VCoGa2(211) surface (#123)
functional: ML-RPBE
adsorption energy of OH by RPBE: -0.69 eV

amorphous Si81B19 oxynitride with 40% N
functional: ML-r²SCAN
remark: a learned potential made the glass
static dielectric constant: 5.21

Ti2Be2Ga(211) surface (#127)
functional: ML-r²SCAN
work function: 4.23 eV

W, isolated V solute atom
functional: ML-r²SCAN
heat of solution from its element: -0.37 eV

MgSiO3 (#15)
functional: ML-r²SCAN
electronic permittivity: 2.70

BaInGaF6 (#156), manganese at the gallium position (Mn_Ga)
functional: ML-HSE06
remark: further charges may be stable
transition level above valence band (+1/0): 1.10 eV

GdSi on AlP(110)
functional: ML-r²SCAN
interface energy: -0.04 J/m²

Ti10Ge3Sb3(10-12) surface (#189)
functional: ML-r²SCAN
surface energy: 1.42 J/m2

Mo2O4(P2O7) (#62), hydrogen interstitial defect (H_i)
functional: ML-HSE06
remark: further charges may be stable
transition level above valence band (+1/0): 2.93 eV

Nd2Ge3O9 (I-4m2)
functional: ML-r²SCAN
bulk modulus: 143 GPa

Tl8YBi7O16 (#3), temperature: 300
functional: ML-r²SCAN
mean lattice thermal conductivity with one isotope of each element at 300 K by the Boltzmann equation in r2SCAN: 0.70 W/(m K)

amorphous gallium-germanium-silicon-tellurium (42 at.% Ga, 23 at.% Ge, 12 at.% Si and 23 at.% Te)
functional: ML-r²SCAN+D3
remark: a learned potential made the glass
formation energy: -0.16 eV/atom

Ba3LaCuAs4(010) surface (#13), from the bulk band edges
functional: ML-r²SCAN+rVV10
ionization potential: 3.06 eV

Li3PO4 (#121)
functional: ML-r²SCAN
electronic permittivity by r2SCAN: 2.48

Ac(100)/NaInSe2(10-14)
functional: ML-r²SCAN+rVV10 with HSE06 band edges
remark: this method failed a lab check
electron barrier: -0.11 eV

BaNi4 (#74)
functional: ML-GGA-PBEsol
formation energy: 0.11 eV/atom

Ba2ZrSnO6(110) surface (#225), from the bulk band edges
functional: ML-HSE06
ionization potential: 7.31 eV

amorphous Si37.3Al3.7O17.1N41.9
functional: ML-r²SCAN+rVV10
remark: a learned potential made the glass
formation energy: -1.56 eV/atom

amorphous Si29.9Al10.5O27.4N32.2
functional: ML-r²SCAN+rVV10
remark: a learned potential made the glass
density: 2.89 g/cm³

Ba6Ga2O8(O2) (#87), (100) surface
functional: ML-r²SCAN
surface energy: 0.66 J/m2

InGaP2(100) [zincblende (110)]/CaNb2O4(011) heterointerface
functional: ML-r²SCAN+rVV10 with HSE06 band edges
valence offset (film less substrate): -0.66 eV

Zn4CoHg3PdRh3F24 (P-1)
functional: ML-r²SCAN+U
shear modulus: 23.0 GPa

Fm-3m Cs2PtCl6(110) on P63/mmc MoS2(0001)
functional: ML-r²SCAN+rVV10 with HSE06 band edges
valence offset (film less substrate): -2.13 eV

Zr(0001) on LiTaO3(10−10) (lithium niobate structure)
functional: ML-r²SCAN+rVV10 with HSE06 band edges
electron barrier: 0.69 eV